These calculated values have been blurred a little, so none is exact.

Approximate HSE06 puts the (5+/3+) charge transition level above the VBM for the C_O–N_O center in m-zirconia (remark: a level of C_O–N_O may be missing) at about 2.2 eV.
With approximate HSE06, the Em in the (0 0 1) plane for C diffusing interstitially in bulk 2H-molybdenum disulfide (P63/mmc, q=0) is 2.01 eV.
If approximate r2SCAN is used for Ge in Rh at 850 K, the resulting E_seg,min is -1.02 eV.
Property: ΔΦBn; system: antimony incorporated on the silicon site surrounded by 2 Ti, 2 Ge and 2 Si (plane 1, site 2) in sample 4 of Si0.5Ge0.5 contacted with amorphous Ti0.33(Si,Ge)0.67; approximate HSE06 + SOC value: -0.11 eV.
Question: For As for Si in plane 2 (site 3, with 1 Ti, 2 Ge and 2 Si as neighbours) at a contact of amorphous Ti0.62(Si,Ge)0.38 on Si0.5Ge0.5, sample 2, what is the energy of segregation from the bulk in approximate r2SCAN (VASP, unrelaxed, k points: 2)? Answer: about -0.4 eV.
Modelling the Ru(10-11) GB with S_i at site 2 with approximate LDA (Quantum ESPRESSO, on a learned potential's structure, mesh ang: 32), one finds that the average segregation energy per defect is about -1.12 eV.
The approximate r2SCAN+rVV10 with HSE06 band edges result for the p-type Schottky barrier height of the orthorhombic TiSi(210)/rhombohedral Al2O3(01-12) interface (remark: this method failed a lab check: a barrier's change between two metals on one substrate) is about 4.53 eV.
Q: What is the approximate r2SCAN energy to transfer the dopant from the In0.5Ga0.5P interior to the interface for Ga- or In-site Ge at the In0.5Ga0.5P-on-GaAs(001) interface (1.56·10¹⁴ at./cm²)? A: about -0.11 eV.
